# Machine-learning estimates

Compound & Functional & Remark & Mean nearest-neighbour bond distance [Å] \\
\hline
non-crystalline B₀.₆₄Ga₀.₃₆O₁.₅ & ML-r2SCAN+rVV10 & a learned potential made the glass & 1.612 \\